Estimated by a model fitted to DFT

Compound & Theory & Remark & Work of separation [J/m²] \\
\hline
NaI(110) with a TaS$_{2}$(0001) overlayer & ML-r2SCAN+rVV10 & this method failed a lab check: work of separation & 0.26 \\
R-3m Sr2NI(11-20) on Fm-3m BaO(100) & ML-r2SCAN+rVV10 & - & 0.65 \\
Pnma BaBr2(001) on I-42d SiO2(101) & ML-r2SCAN+rVV10 & - & 1.06 \\
TiH$_{2}$(101) with an Y$_{2}$C(0001) overlayer & ML-r2SCAN+rVV10 & - & 2.01 \\
Mo$_{5}$Ge$_{3}$(110) with a Ta$_{2}$N(11$\bar{2}$$\bar{1}$) overlayer & ML-r2SCAN+rVV10 & - & 3.88 \\
NbIr(101) with a V$_{2}$C(010) overlayer & ML-r2SCAN+rVV10 & - & 5.18 \\
cubic ZrO$_{2}$(111) with a Ta$_{2}$B(101) overlayer & ML-r2SCAN+rVV10 & this method failed a lab check: work of separation & 2.18 \\
SnO$_{2}$(101) with a ZrS$_{2}$(0001) overlayer & ML-r2SCAN+rVV10 & - & 0.29 \\
cubic ZrO$_{2}$(111) with a Ta$_{2}$GaC(0001) overlayer & ML-r2SCAN+rVV10 & this method failed a lab check: work of separation & 2.08 \\
P6/mmm LaGa2(0001) on Pnma Sb2S3(100) & ML-r2SCAN+rVV10 & this method failed a lab check: work of separation & 2.45 \\
P21212 Pd7Se4(110) on P6/mmm ThNi2(10-11) & ML-r2SCAN+rVV10 & - & 3.24 \\
1T'-MoTe$_{2}$(001) with a Ti$_{2}$InN(10$\bar{1}$0) overlayer & ML-r2SCAN+rVV10 & - & 0.79 \\
ZrGeTe$_{4}$(010) with a NaCl(110) overlayer & ML-r2SCAN+rVV10 & - & 0.23 \\
P42/mnm GeO2(100) on P4/nmm SrHCl(001) & ML-r2SCAN+rVV10 & - & 0.29 \\
1T'-MoTe$_{2}$(001) with a hexagonal Co(0001) overlayer & ML-r2SCAN+rVV10 & - & 1.27 \\
CsF(100) with a Bi$_{2}$Te$_{2}$S(0001) overlayer & ML-r2SCAN+rVV10 & - & 0.19 \\
MnIr(110) with a WC(10$\bar{1}$0) overlayer & ML-r2SCAN+rVV10 & - & 4.49 \\
Mo$_{3}$Te$_{4}$(01$\bar{1}$2) with a ScB$_{12}$(110) overlayer & ML-r2SCAN+rVV10 & - & 1.38 \\
PdTe(10$\bar{1}$0) with a Pt$_{2}$Si(112) overlayer & ML-r2SCAN+rVV10 & - & 1.93 \\
Pd$_{2}$Si(10$\bar{1}$0) with a Hf$_{3}$Al$_{3}$C$_{5}$(0001) overlayer & ML-r2SCAN+rVV10 & - & 3.25 \\
GeSb$_{2}$Te$_{4}$(0001) with a RuAl(111) overlayer & ML-r2SCAN+rVV10 & this method failed a lab check: work of separation & 2.72 \\
TiO$_{2}$(101) (I4$_{1}$/amd) with a Na$_{3}$PaF$_{8}$(110) overlayer & ML-r2SCAN+rVV10 & - & 0.49 \\
K(110) coating on lithiophosphate-structured Li$_{3}$PO$_{4}$(110) & ML-r2SCAN+rVV10 & this method failed a lab check: a work of adhesion's change between two substrates & 0.39 \\
K$_{2}$MgH$_{4}$(001) with a ZnSb(100) overlayer & ML-r2SCAN+rVV10 & - & 0.31 \\